Estimates, from a fitted model

For each compound: ML-estimated Young's modulus [GPa]; ML-estimated temperature of fusion [K]; ML-estimated total thermal conductivity [W/(m K)]
TiC₀.₂₂₇₅N₀.₆₈₂₅, 463 3200 44.8
BaCrSeO (#129), 72 1700 2.04
Ga₀.₈Fe₁.₂O₃ (#167), 223 1700 8.6
Ta₄MnSi₃, 316 2500 11.9
Ta₂SnC, 222 2300 30.8
Ce2GaGe2 (P4/mbm), 99 1500 1.92
Nb₀.₉V₀.₁C, 483 3300 34.7
Ce₀.₄₆Ti₀.₅₄B₂, 377 2700 34.5